Estimated by a model fitted to DFT

estimated HSE06 predicts that a Ca_B substitution beside Al in place of one B atom in h-BN in P63/mmc (remark: shallow levels aren't counted) has a thermodynamic +1/0 level above the valence band of 1.52 eV. ML-predicted HSE06 predicts that Al on Hf's site next to Lu on Hf's site in baddeleyite-type HfO2 (remark: shallow levels aren't counted) has a transition level above valence band (0/-2) of 1.43 eV. estimated HSE06 predicts that lithium at a zirconium site beside a Cl_O substitution in monoclinic ZrO2 (remark: shallow levels aren't counted) has an energy of the 0/-2 transition above the valence band top of 1.68 eV.